the thallium(0001)–titanium monosilicide (110) (FeB type) interface was studied in ML-r2SCAN+rVV10 (remark: this method failed a lab check), where its separation work equals 1.2 J m-2.
the gold(111)–niobium monoboride (010) (CrB type) interface was studied in ML-r2SCAN+rVV10 (remark: this method failed a lab check), where its separation work equals 3.6 J m-2.
the chromium(110)–PtCoO₂(011̄2) (delafossite type) interface was studied in ML-r2SCAN+rVV10 (remark: this method failed a lab check), where its separation work equals 3.6 J m-2.
Within ML-r2SCAN+rVV10, Ni(111) on BaF2(110) (fluorite structure) (remark: this method failed a lab check) is found to have a separation work of 0.5 J m-2.
the palladium(111)–molybdenum disilicide (001) (molybdenum disilicide type) interface was studied in ML-r2SCAN+rVV10 (remark: this method failed a lab check), where its separation work equals 4.6 J m-2.
Within ML-r2SCAN+rVV10, the CuAu(101)–lanthanum phosphate (010) (monazite type) interface (remark: this method failed a lab check) is found to have a separation work of 0.6 J m-2.
the antimony(0001)–K-terminated potassium magnesium fluoride (001) (cubic perovskite type) interface was studied in ML-r2SCAN+rVV10 (remark: this method failed a lab check), where its separation work equals 0.2 J m-2.
the iridium(001)–PtCoO₂(112̄0) (delafossite type) interface was studied in ML-r2SCAN+rVV10 (remark: this method failed a lab check), where its separation work equals 3.1 J m-2.
Ni(111) on Ti-ended Ti3AlC2(0001) (312 MAX structure) was studied in ML-r2SCAN+rVV10 (remark: this method failed a lab check), where its separation work equals 5.3 J m-2.
the rhenium(0001)–lanthanum aluminate (112̄0) (rhombohedral perovskite type) interface was studied in ML-r2SCAN+rVV10 (remark: this method failed a lab check), where its separation work equals 1.5 J m-2.
Zn(0001) on HfSiO4(100) (zircon structure) was studied in ML-r2SCAN+rVV10 (remark: this method failed a lab check), where its separation work equals 0.5 J m-2.
the nickel(111)–lithium carbonate (001) (zabuyelite type) interface was studied in ML-r2SCAN+rVV10 (remark: this method failed a lab check), where its separation work equals 0.5 J m-2.
the antimony(0001)–sodium oxide (111) (antifluorite type) interface was studied in ML-r2SCAN+rVV10 (remark: this method failed a lab check), where its separation work equals 0.3 J m-2.
the nickel(111)–tungsten monoboride (110) (α-MoB type) interface was studied in ML-r2SCAN+rVV10 (remark: this method failed a lab check), where its separation work equals 4.3 J m-2.
Within ML-r2SCAN+rVV10, the CuPd(110)–thorium dioxide (111) (fluorite type) interface (remark: this method failed a lab check) is found to have a separation work of 1.3 J m-2.
the CuAu(101)–zirconia(101) (tetragonal zirconia structure) interface was studied in ML-r2SCAN+rVV10 (remark: this method failed a lab check), where its separation work equals 0.8 J m-2.
K(110) on TaC(110) (rock salt structure) was studied in ML-r2SCAN+rVV10 (remark: this method failed a lab check), where its separation work equals 1.5 J m-2.
the hafnium(0001)–tantalum pentoxide (100) (B-type pentoxide type) interface was studied in ML-r2SCAN+rVV10 (remark: this method failed a lab check), where its separation work equals 2.9 J m-2.
Pd(001) on Ta-ended TaN(10−11) (tungsten carbide structure) was studied in ML-r2SCAN+rVV10 (remark: this method failed a lab check), where its separation work equals 5.1 J m-2.
Within ML-r2SCAN+rVV10, the yttrium(0001)–tantalum pentoxide (110) (B-type pentoxide type) interface (remark: this method failed a lab check) is found to have a separation work of 2.7 J m-2.
Within ML-r2SCAN+rVV10, the platinum(111)–Ti-terminated titanium aluminum carbide 312 (0001) (312 MAX type) interface (remark: this method failed a lab check) is found to have a separation work of 6.1 J m-2.
Sn(100) on Bi2O3(−101) (bismite structure) was studied in ML-r2SCAN+rVV10 (remark: this method failed a lab check), where its separation work equals 0.5 J m-2.
Within ML-r2SCAN+rVV10, the barium(110)–ruthenium dioxide (101) (rutile type) interface (remark: this method failed a lab check) is found to have a separation work of 3.0 J m-2.
Au(111) on Ti-ended Ti2GaC(0001) (211 MAX structure) was studied in ML-r2SCAN+rVV10 (remark: this method failed a lab check), where its separation work equals 4.3 J m-2.
the calcium(111)–thorium dioxide (110) (fluorite type) interface was studied in ML-r2SCAN+rVV10 (remark: this method failed a lab check), where its separation work equals 1.2 J m-2.
Pb(111) on VC(001) (rock salt structure) was studied in ML-r2SCAN+rVV10 (remark: this method failed a lab check), where its separation work equals 1.0 J m-2.
the CuPd(110)–tungsten monoboride (110) (α-MoB type) interface was studied in ML-r2SCAN+rVV10 (remark: this method failed a lab check), where its separation work equals 3.7 J m-2.
Within ML-r2SCAN+rVV10, the copper(111)–yttrium fluoride (001) (β-YF3 type) interface (remark: this method failed a lab check) is found to have a separation work of 0.6 J m-2.
Within ML-r2SCAN+rVV10, the nickel monoaluminide (110)–Sr-terminated SrVO₃(001) (cubic perovskite type) interface (remark: this method failed a lab check) is found to have a separation work of 1.1 J m-2.
the nickel monoaluminide (110)–yttrium oxide (110) (bixbyite type) interface was studied in ML-r2SCAN+rVV10 (remark: this method failed a lab check), where its separation work equals 1.3 J m-2.
Within ML-r2SCAN+rVV10, the scandium trialuminide (111)–Si-terminated lanthanum oxyorthosilicate (010) (X1 oxyorthosilicate type) interface (remark: this method failed a lab check) is found to have a separation work of 1.0 J m-2.
Within ML-r2SCAN+rVV10, Zn(0001) on NaF(110) (rock salt structure) (remark: this method failed a lab check) is found to have a separation work of 0.5 J m-2.